Estimates, from a fitted model

# ML-estimated work function [electronvolts]; ML-estimated θ_D [K]
NaCoGe$_{0.75}$P$_{0.25}$ 2.48, 302
Zr$_{0.98}$As$_{0.02}$ 3.86, 279
BaY 2.54, 149
Ca0.3Rb2.7Sb2Mg3 2.23, 192
Fe$_{3}$Te$_{4}$ 4.86, 191
Cs2Ni (Fm-3m) 1.90, 83.6
CaFe$_{1.6}$Co$_{0.4}$As$_{2}$ 2.75, 259
Nb2SiS4 4.78, 378
Hg$_{0.1}$Fe$_{0.9}$ 4.17, 344
GdTi$_{2}$MnSi$_{5}$ 4.25, 521
CeW$_{3}$ 2.94, 243
Fe0.33Nb0.7V0.3Se2 4.82, 258
DyZr$_{4}$As$_{12}$ 4.54, 346
Ho3AlRh6 3.77, 283
YSi4 4.29, 480
Si$_{2}$Ir 4.93, 307
BeCu$_{3}$TeS$_{3}$ 5.53, 299
Ho$_{0.5}$Er$_{0.5}$ 3.18, 184
YSbO$_{4}$ 5.31, 469
Mn$_{0.25}$Fe$_{2.59}$O$_{4}$ 5.13, 550